Estimated by a model fitted to DFT

With ML-estimated HSE06, we obtain for palladium at the carbon position next to boron at the carbon position in 4H-SiC in P6₃mc, #186 a pair binding energy for p-type limit, EF = Ev (energy released on pairing) of 1.12 eV.
Calculations on Li on Hf's site next to W on Hf's site in monoclinic HfO2 in P21/c with estimated HSE06 (remark: shallow levels aren't counted) yield a (3−/4−) level's depth below the conduction band minimum of 0.07 eV.
Calculations on vacancy-assisted diffusion of substitutional nickel on aluminum sites in Al₂O₃ in R3̄c, #167 (corundum, q = -2) with ML-predicted r2SCAN yield a migration barrier of 2.45 eV.
Calculations on interstitial carbon (Cᵢ) diffusion in ZrO₂ in P4₂/nmc, #137 (tetragonal, q = +2) with ML-predicted HSE06 yield a migration barrier of 1.22 eV.
With surrogate HSE06, we obtain for carbon at the aluminum position next to arsenic at the aluminum position in AlN a pair binding energy for As_Al (q = -2) + C_Al (q = -1) ⇌ (As_Al-C_Al) (q = -3) (energy released on pairing) of 2 eV.
Calculations on a carbon interstitial next to aluminum at the silicon position in α-quartz SiO₂ with ML-HSE06 (remark: shallow levels aren't counted) yield a (−/3−) level relative to the valence band maximum of 6.54 eV.